Surrogate-model predictions

At the surrogate r2SCAN level, N migration by the interstitial mechanism in Si [Fd-3m] (diamond-cubic, charge 0) shows a migration barrier of 0.99 eV.
At the surrogate r2SCAN level, Zn migration by the interstitial mechanism in GaN [P63mc] (wurtzite, charge 0) shows a migration barrier of 0.67 eV.
At the estimated r2SCAN level, N migration by the vacancy mechanism in ZnS [F-43m] (zinc-blende, on S's site, paired with a vacancy of S, charge -1) shows a migration barrier of 2.66 eV.
At the ML-predicted r2SCAN level, Pd migration by the interstitial mechanism in TiO2 [I41/amd] (anatase, charge 0) shows a migration barrier of 0.87 eV.
At the ML-predicted r2SCAN level, Se migration by the vacancy mechanism in ZrO2 [P42/nmc] (tetragonal, on O's site, paired with a vacancy of O, charge -2) shows a migration barrier of 3.24 eV.
According to ML-r2SCAN, I_i migration in β-gallium sesquioxide (singly positive) has a migration barrier of 0.29 eV.
According to ML-r2SCAN, v_O-mediated Cl_O diffusion in rock-salt magnesium monoxide (singly positive) has a migration barrier of 4.73 eV.
According to estimated r2SCAN, Ru migration by the interstitial mechanism in C [Fd-3m] (diamond-cubic, charge +1) has a migration barrier of 2.76 eV.
At the surrogate HSE06 level, interstitial vanadium diffusion in zinc-blende gallium monoarsenide (singly positive) shows a migration barrier of 0.94 eV.
At the ML-r2SCAN level, v_Te-mediated C_Te diffusion in zinc-blende ZnTe (doubly negative) shows a migration barrier of 2.17 eV.
At the ML-estimated r2SCAN level, v_Rh-mediated Ga_Rh diffusion in fcc elemental rhodium shows a migration barrier of 1.76 eV.
At the ML-predicted HSE06 level, Mn_i migration in orthorhombic disilicon dinitride oxide (singly positive) shows a migration barrier of 0.33 eV.